{"compound": "PdIn4TiZr6C4", "space_group": "#189", "method": "ML-r²SCAN", "ρ(300 K) [micro-ohm cm]": 28.1}
{"compound": "monolayer MoSSe (Se side down) on HfN(100)", "method": "ML-r²SCAN+rVV10", "unrelaxed interfacial cleavage energy [J m⁻²]": 1.19}
{"compound": "Pd3IrGe2", "space_group": "#72", "system": "(100) face", "method": "ML-r²SCAN", "E_surf [J m⁻²]": 1.38}
{"compound": "ScSrSiAsP2H2", "space_group": "#19", "system": "temperature: 300", "method": "ML-r²SCAN", "isotopically pure average lattice thermal conductivity at 300 K (r2SCAN, BTE) [W/(m·K)]": 3.00}
{"compound": "Rh2Bi2Cd3Tb3Ca", "space_group": "#129", "method": "ML-r²SCAN", "plasma frequency ωp [eV]": 3.07}
{"compound": "Ti4V2Si2PdO18", "space_group": "#9", "system": "temperature: 300 K", "method": "ML-r²SCAN", "lattice thermal conductivity without isotope scattering [W/(m·K)]": 3.4}
{"compound": "Ag8SiAl2", "space_group": "#11", "system": "(011) face", "method": "ML-r²SCAN", "E_vac − EF [eV]": 4.37}
{"compound": "TeAs2", "space_group": "#96", "system": "Ge_As defect", "method": "ML-r²SCAN with HSE06 band edges", "remark": "further charges may be stable", "charge-state transition level (−1/0) referenced to the VBM [eV]": 0.19}
{"compound": "cubic GaP(110) with a hexagonal Ti(10-10) overlayer", "method": "ML-r²SCAN+rVV10 with HSE06 band edges", "remark": "this method failed a lab check", "Schottky barrier height for electrons [eV]": 1.16}
{"compound": "CoNaK2F6", "space_group": "#225", "method": "ML-r²SCAN+rVV10", "conduction-band effective mass [m0]": 11.0}
{"compound": "Bi4YSr4", "space_group": "#227", "method": "ML-r²SCAN", "estimated electronic band gap [eV]": 0.00}
{"compound": "BeZnS2", "space_group": "#92", "method": "ML-HSE06", "estimated electronic band gap [eV]": 4.39}